Calculated results with some random noise added

According to approximate HSE06 hybrid DFT, a defect pair of interstitial oxygen and interstitial oxygen in monoclinic hafnium dioxide (P2_1/c, #14) (remark: O_i–O_i(0) is lower with its parts further apart) has a charge-state transition level (0/1+) referenced to the VBM of 0.75 eV.